Estimates, from a fitted model

Columns: ML-estimated bulk modulus B [GPa]; ML-estimated coefficient of linear thermal expansion [10⁻⁶/K]; ML-estimated highest phonon frequency [cm⁻¹]
PrRb₃Sb₂ | 18, 25.8, 158
Er₀.₆Mn₁.₄O₃ | 160, 8.9, 744
SmFe2Pd10 | 170, 12.8, 227
In₀.₂Fe₀.₈O₂K | 79, 13.2, 681
GeH₁₀C₅ | 7.9, 30.3, 3144
La3Ti11 | 71, 8.8, 246
RhZrP | 200, 8.8, 370
Pr0.49Sm0.21Ca0.3CoO2.98F0.02 | 170, 10.8, 687
CeInRu | 90, 12.0, 213
Ti₂.₉₅Sn₀.₀₅Al₁.₁C₁.₈ | 160, 8.7, 663
NdFSe | 90, 12.8, 296
Na₂CaV₂CoO₈ | 79, 13.8, 910
Fe3Hg8 | 71, 23.5, 189
EuNi₀.₀₆Pd₂.₉₄B₀.₄₈ | 130, 13.0, 354
Hf₃MoFe₈ | 190, 9.6, 333
Cr₂MoS₆ | 47, 9.9, 439
Hg₀.₉Fe₀.₁Se | 49, 8.7, 217
Imm2 Fe2MnH2O5 | 130, 9.7, 1730
HgNb6CoO17 | 170, 6.0, 909
CaCuSb₂ | 56, 17.6, 189
Eu₂Re₂O₇ | 190, 6.5, 667
MgSe0.7S0.3 | 65, 16.4, 296
P6₃/mmc Nb₂BiC | 170, 8.8, 629
ScP₁₂Rh₄ | 160, 7.2, 482